Throughout this document, values are a machine-learned model's estimates of what the named functional would produce, not calculations or measurements. Some random noise has been added.

The predicted interfacial work of separation for Re(0001) bonded to rock salt-type MgO(110) with 2.3 S atoms per square nanometre in between (remark: not checked against measurements), using ML-estimated r2SCAN, is about 0.6 J/m².
ML-estimated r2SCAN predicts the work of separation (relaxed separated slabs minus the joined interface, per unit area, with the impurity on its preferred side) for Pd2Si(0001) (Fe2P structure) coated with Bi(0001), with F at a coverage of 1.89 ML at the boundary (remark: not checked against measurements) to be 0.0 J/m2.
For Ta(110) on baddeleyite-type HfO2(001) with F at an areal density of 10.1 nm^-2 between them (remark: not checked against measurements), we find the ML-estimated r2SCAN interfacial work of separation to be about 1.1 J/m2.
The entry for rock salt-type ZrN(001) covered first with 8.6 atoms/nm² of H and then with Sn(100) (remark: not checked against measurements) records the ML-estimated r2SCAN relaxed work of adhesion as 0.66 J/m².
For Na2O(111) (antifluorite structure) coated with Tl(0001), with O at 3.3 atoms per nm² at the boundary (remark: not checked against measurements), the work of adhesion (energy per area to part the interface into relaxed surfaces, leaving the impurity where the energy is lower) expected from ML-estimated r2SCAN is 0.3 J/m2.
Entry for the TiN(001)/PtSi(111) (MnP structure) stack with B at an areal density of 4.5 nm^-2 between the layers (remark: not checked against measurements): ML-estimated r2SCAN relaxed separation energy per unit area = 1.2 J/m2.
Method: ML-estimated r2SCAN; property: relaxed work of adhesion; structure: Ca(001) on B-ended aluminium diboride-type ZrB2(0001) with 1.00 ML of H where the two meet (remark: not checked against measurements); value: 2.41 J/m2.
The work of separation after relaxation obtained with ML-estimated r2SCAN+rVV10 for the interface between Mg(0001) and calcium hexaboride-type LaB6(111) containing Ti at an areal density of 7.6 nm^-2 (remark: this method has passed no lab check, and failed one on pairs that react) is 1.9 J/m².
Evaluating the relaxed work of adhesion for La(001) in contact with Hf-ended orthorhombic perovskite-type SrHfO3(101) across an interface containing 3.8 atoms of F per square nanometre (remark: not checked against measurements) with ML-estimated r2SCAN gives 1.4 J/m2.
ML-estimated r2SCAN+rVV10 puts the film-substrate work of separation (including relaxation, with the impurity remaining on the surface where it is more stable) for an overlayer of Pt(111) on delafossite-type PtCoO2(01-12) with O impurities at 1.2e15 cm⁻² at the buried interface (remark: this method has passed no lab check, and failed one on pairs that react) at 1.6 J/m2.
